TiC(100)–ML HfSe2 interface; ML-r2SCAN+rVV10 with HSE06 band edges (remark: this method failed a lab check); electron barrier: 0.24 eV
monolayer BiOI on As(0001); ML-r2SCAN+rVV10 with HSE06 band edges (remark: this method failed a lab check); electron barrier: -0.18 eV
monolayer PtSe2 on Cd(10-10); ML-r2SCAN+rVV10 with HSE06 band edges (remark: this method failed a lab check); electron barrier: 0.68 eV
monolayer ZrSe3 on Ti2CCl2; ML-r2SCAN+rVV10 with HSE06 band edges (remark: this method failed a lab check); electron barrier: 0.41 eV
monolayer PtSe2 on HfSiS; ML-r2SCAN+rVV10 with HSE06 band edges (remark: this method failed a lab check); electron barrier: 0.76 eV
monolayer Sb2Te3 on As(01-12); ML-r2SCAN+rVV10 with HSE06 band edges (remark: this method failed a lab check); electron barrier: -0.04 eV
1T-TaSe2–ML PtS2 interface; ML-r2SCAN+rVV10 with HSE06 band edges (remark: this method failed a lab check); electron barrier: 0.77 eV
monolayer BiOI on AuIn2(111); ML-r2SCAN+rVV10 with HSE06 band edges (remark: this method failed a lab check); electron barrier: -0.44 eV
Td-MoTe2–ML InSe interface; ML-r2SCAN+rVV10 with HSE06 band edges (remark: this method failed a lab check); electron barrier: 0.73 eV
Au(111)–ML ZrSe2 interface; ML-r2SCAN+rVV10 with HSE06 band edges (remark: this method failed a lab check); electron barrier: 0.26 eV
Y(0001)–ML Sb2Te3 interface; ML-r2SCAN+rVV10 with HSE06 band edges (remark: this method failed a lab check); electron barrier: -0.13 eV
monolayer MoTe2 on Tl(10-10); ML-r2SCAN+rVV10 with HSE06 band edges (remark: this method failed a lab check); electron barrier: 0.37 eV
Cu(111)–ML SnS2 interface; ML-r2SCAN+rVV10 with HSE06 band edges (remark: this method failed a lab check); electron barrier: 0.25 eV
Sn(100)–ML Sb2Te3 interface; ML-r2SCAN+rVV10 with HSE06 band edges (remark: this method failed a lab check); electron barrier: -0.14 eV
Re(10-10)–ML arsenene interface; ML-r2SCAN+rVV10 with HSE06 band edges (remark: this method failed a lab check); electron barrier: 1.01 eV
monolayer ZrS2 on Au(111); ML-r2SCAN+rVV10 with HSE06 band edges (remark: this method failed a lab check); electron barrier: 0.33 eV
TaN(110)–ML α-In2Se3 (tetrahedral In down) interface; ML-r2SCAN+rVV10 with HSE06 band edges (remark: this method failed a lab check); electron barrier: 0.47 eV
CoSi2(110)–ML Bi2Se3 interface; ML-r2SCAN+rVV10 with HSE06 band edges (remark: this method failed a lab check); electron barrier: -0.61 eV
1T-TaSe2–ML arsenene interface; ML-r2SCAN+rVV10 with HSE06 band edges (remark: this method failed a lab check); electron barrier: 1.26 eV
TiTe2–ML ZrNCl interface; ML-r2SCAN+rVV10 with HSE06 band edges (remark: this method failed a lab check); electron barrier: 0.38 eV
Fe(110)–ML WSSe (Se side down) interface; ML-r2SCAN+rVV10 with HSE06 band edges (remark: this method failed a lab check); electron barrier: 0.94 eV
TaSe2–ML Bi2Se3 interface; ML-r2SCAN+rVV10 with HSE06 band edges (remark: this method failed a lab check); electron barrier: 0.09 eV
Mo(110)–ML InSe interface; ML-r2SCAN+rVV10 with HSE06 band edges (remark: this method failed a lab check); electron barrier: 1.00 eV
VS2–ML SnS2 interface; ML-r2SCAN+rVV10 with HSE06 band edges (remark: this method failed a lab check); electron barrier: 0.61 eV
Ag(100)–ML PtS2 interface; ML-r2SCAN+rVV10 with HSE06 band edges (remark: this method failed a lab check); electron barrier: 0.82 eV
Zn(0001)–ML MoS2 interface; ML-r2SCAN+rVV10 with HSE06 band edges (remark: this method failed a lab check); electron barrier: 0.37 eV
monolayer Bi2Te3 on NbC(100); ML-r2SCAN+rVV10 with HSE06 band edges (remark: this method failed a lab check); electron barrier: -0.86 eV
Sc(10-10)–ML MoSe2 interface; ML-r2SCAN+rVV10 with HSE06 band edges (remark: this method failed a lab check); electron barrier: 0.95 eV
HfSiS–ML antimonene interface; ML-r2SCAN+rVV10 with HSE06 band edges (remark: this method failed a lab check); electron barrier: 1.22 eV
Os(10-10)–ML TiS3 interface; ML-r2SCAN+rVV10 with HSE06 band edges (remark: this method failed a lab check); electron barrier: 0.08 eV
ZrN(100)–ML SnSe2 interface; ML-r2SCAN+rVV10 with HSE06 band edges (remark: this method failed a lab check); electron barrier: 0.00 eV
CoSi2(111)–ML MoSe2 interface; ML-r2SCAN+rVV10 with HSE06 band edges (remark: this method failed a lab check); electron barrier: 1.23 eV